# Output of a DFT surrogate (not first-principles results)

Crystal  Space group  Functional  Estimated bandgap energy [eV]
tetragonal SbTe₃P₂Ir₃  #139  ML-HSE  0.1